Estimates from a network trained on simulations for real and hypothetical materials.

[ML-r²SCAN] Ca2Fe21Ga10Mn7Zn5 (P-4m2): formation energy = -0.1 eV per atom
[ML-r²SCAN] CoO2Rb (Cmcm): formation energy = -1.4 eV per atom
[ML-r²SCAN] MgO3Si (Pm-3m): formation energy = -2.6 eV per atom
[ML-r²SCAN+D4] BiO4Ta (Aem2): formation energy = -2.4 eV per atom
[ML-r²SCAN+rVV10] La5Si6 (Cmmm): formation energy = -0.8 eV per atom
[ML-r²SCAN] NiRh3Ti4 (P4/mmm): formation energy = -0.7 eV per atom
[ML-r²SCAN] La2O8SrTi2 (R-3m): formation energy = -3.5 eV per atom
[ML-r²SCAN] MnFe4Ge (Pmma): formation energy = 0.0 eV per atom